Learned estimates of DFT results (not simulated directly)

We ran ML-r2SCAN+rVV10 on gold tin selenide (AuSn3Se4) (space group R3m, No. 160) and found that its resistivity–mean free path product along the worst axis is 54 ×10⁻¹⁶ Ω m².
When potassium lithium zinc telluride (KLiZnTe2) (space group I-4m2, No. 119) is calculated with ML-r2SCAN+rVV10, the hole eff. mass (ab plane) is 0.81 m_e.
We ran ML-r2SCAN with spin–orbit coupling on Sr6Hg4Te3Se8S3 (space group Pbca) and found that its spin-splitting coefficient α_VB is 0.0000 eV Å.
We ran ML-r2SCAN+rVV10 shifted to the HSE06 gap on FrCuCl2 (space group R-3m) and found that its theoretical maximum power conversion efficiency of a 0.5 μm thick solar cell from direct absorption is 0.0 %.
When the (112) surface of In2TiMoO8 (space group Cmmm) is calculated with ML-r2SCAN meta-GGA, the average surface stress (f_xx + f_yy)/2 (positive in tension) is 0.57 N/m.
When W2Ga10Al3HfCa4 (space group P4/mmm, No. 123) is calculated with ML-r2SCAN meta-GGA, the dip reflectance is 52.8 %.
When copper silver silicide (Cu6Ag5Si) (space group Immm, No. 71) is calculated with ML-r2SCAN meta-GGA, the spectral extent of optical hyperbolicity is 0.000 eV.
We ran ML-r2SCAN+rVV10 on silver tin bismuth telluride (AgSn6Bi2Te4) (space group I-42d, No. 122) and found that its ρλ along the most favorable axis is 27.5 ×10⁻¹⁶ Ω m².
When Zr2Ir5AlB2 (space group P3) is calculated with ML-r2SCAN meta-GGA, the DOS at the Fermi level is 0.221 per eV per atom.
When SrPbF6 (space group R-3m) (at 300 K) is calculated with ML-r2SCAN meta-GGA, the phonon thermal diffusivity is 0.46 mm²/s.
When La2F5Cl (space group Pm) is calculated with ML-r2SCAN with spin–orbit coupling, the spin-splitting coefficient α_VB is 0.0762 eV Å.
We ran ML-HSE06 hybrid DFT on rubidium beryllium fluoride (Rb3BeF5) (space group I4/mcm, No. 140) and found that its density ρ is 3.77 g/cc.
When lanthanum neptunium nickel selenide (La5Np9Ni2Se14) (space group Cmce, No. 64) is calculated with ML-r2SCAN meta-GGA, the maximum plasma energy ħω_p is 1.84 eV.
We ran ML-r2SCAN meta-GGA on the La-Ru-Al compound La3Ru2Al9 (space group Immm, No. 71) and found that its reflectance at 650 nm is 55.0 %.
When the Pd-Zr compound PdZr2 (space group R-3m, No. 166) is calculated with ML-r2SCAN meta-GGA, the reflectance at 550 nm is 59.2 %.
We ran ML-r2SCAN meta-GGA on BZn2Ge (space group Pmmn) and found that its absorption cross section per unit volume of a small sphere in water from 700 to 1350 nm is 3.45 μm²/μm³.
When Y3(SbO4)4(O2)2 (space group P-1) is calculated with ML-r2SCAN meta-GGA, the transverse sound velocity is 2.58 km s⁻¹.
We ran ML-r2SCAN+rVV10 on yttrium platinum telluride (Y6PtTe5) (space group C2/m, No. 12) and found that its ε_2^inter(3 eV) is 6.03.
We ran ML-r2SCAN meta-GGA on barium zinc molybdenum oxide (Ba11ZnMo6O22) (space group R-3m, No. 166) and found that its bulk modulus (K) is 103 GPa.
We ran ML-r2SCAN+U on the (001) facet of barium manganese nickel oxide (Ba4Mn16Ni3O28) (space group I222, No. 23) and found that its predicted surface band gap is 0.67 eV.
We ran ML-r2SCAN meta-GGA on Co9ZnGe2 (space group I4/mmm) and found that its energy gain of the FM state over the most stable alternative spin configuration is 65 meV per magnetic atom.
When gadolinium manganese aluminum telluride (Gd3MnAlTe7) (space group P63, No. 173) (at 300 K) is calculated with ML-r2SCAN meta-GGA, the 90% quantile of the κ_L-weighted phonon frequency distribution is 62.9 cm^-1.
We ran ML-r2SCAN meta-GGA on diarsenic pentaselenide (space group P41212, No. 92) and found that its hole effective mass along [001] is 2.01 m_e.
We ran ML-r2SCAN meta-GGA on the Ti-Rh-Al compound Ti2Rh3Al (space group P-3m1, No. 164) and found that its reflectance at 550 nm is 44.4 %.
When rhodium iridium arsenide (Rh3Ir2As) (space group P4/mmm, No. 123) is calculated with ML-r2SCAN meta-GGA, the RMS Fermi velocity is 4.57 ×10⁵ m/s.
When Zn4MnBaTe5Se3 (space group P3m1, No. 156) is calculated with ML-r2SCAN meta-GGA, the maximum e_31,f of a clamped film is 0.156 C/m².
When InSr3Ge2O9 (space group P-3m1, No. 164) is calculated with ML-r2SCAN meta-GGA, the E is 224 GPa.
We ran ML-r2SCAN meta-GGA on strontium manganese phosphide (Sr5MnP4) (space group Cm, No. 8) (at 300 K) and found that its Wigner coherence term as a percentage of total κ_L is 14.5.
When the Sr-Mg-In compound Sr4MgIn (space group C2/m, No. 12) is calculated with ML-r2SCAN meta-GGA, the −ε′/ε″ (633 nm) is 1.11.
We ran ML-r2SCAN meta-GGA on lanthanum nickel boride (LaNi5B2) (space group Immm, No. 71) and found that its 44 component of the elastic stiffness tensor in Voigt notation is 71.4 GPa.
When strontium tin phosphide (SrSn2P2) (space group P-3m1, No. 164) is calculated with ML-r2SCAN+rVV10, the ε_2^inter(2 eV) is 6.19.
We ran ML-r2SCAN meta-GGA on AgCaC2O6 (space group P-1, No. 2) and found that its electron DOS mass m_de is 11.9 m_e.